## Rb3LiTa2Nb2W2O16 (P21/c)
ML-r2SCAN results
hole mass: 2.3 m_e

## AgW/a-HfO2 stack
ML-r2SCAN results
remark: a learned potential made the glass
unrelaxed work of separation: 0.9 J/m²

## CsAlH4 (Pnma)
ML-HSE06 results
predicted band gap: 6.3 eV

## TmMnGe (P-62m), (10-10) surface
ML-r2SCAN+rVV10 results
surface energy: 1.8 J/m²